# Machine-learning estimates

When the (22-43) surface of ReHo6O12 (R-3) is calculated with ML-r²SCAN (remark: 4f levels left out), the ionisation energy is 4.0 eV.

When the (010) surface of Sr10P2Se7 (P21/c) is calculated with ML-r²SCAN, the ionisation energy is 3.3 eV.

We ran ML-RPBE on the (001) surface of Pd3FeO8 (Immm) and found that its E_ads(C) from RPBE is 2.6 eV.

We ran ML-r²SCAN on I3Cr2Ir (Cmmm) and found that its estimated band-gap energy is 0.1 eV.

We ran ML-r²SCAN on the (210) surface of TiPbSe3 (Pnma) (from the bulk band edges) and found that its ionisation energy is 5.2 eV.

We ran ML-r2SCAN+rVV10 on AlIn3Cs4Si2P8 (Cmcm) (temperature: 300) and found that its isotopically pure average lattice thermal conductivity at 300 K (r2SCAN, BTE) is 1.5 W/mK.

When a-Si13Te42Se45 is calculated with ML-r2SCAN+D3 (remark: a learned potential made the glass), the formation energy is -0.1 eV/atom.

When amorphous Ge47Si19Se26S8 is calculated with ML-r2SCAN+D3 (remark: a learned potential made the glass), the formation energy is -0.1 eV/atom.

We ran ML-r2SCAN+rVV10 on a-Hf0.59La0.2Si0.11Al0.1O0.74N0.74 (remark: a learned potential made the glass) and found that its dens. is 7.9 g/cc.

When amorphous Zn81Si19 oxide is calculated with ML-r2SCAN+rVV10 (remark: a learned potential made the glass), the formation energy is -1.9 eV/atom.

When BiSr4LiTe3 (Pnma) is calculated with ML-r2SCAN+rVV10, the average electron effective mass is 0.5 m_0.

When a-(SrO)0.824(In2O3)0.176 is calculated with ML-r²SCAN (remark: a learned potential made the glass), the static relative permittivity is 14.